Estimated by a model fitted to DFT

ML-predicted HSE06 run on ZnO, +3 state of Mn interstitial, wurtzite finished: hopping barrier for long-range diffusion = 0.92 eV
ML-predicted HSE06 run on alpha-Al2O3, La on Al's site next to W on Al's site (remark: shallow levels aren't counted) finished: +1/0 level relative to the VBM = 5.18 eV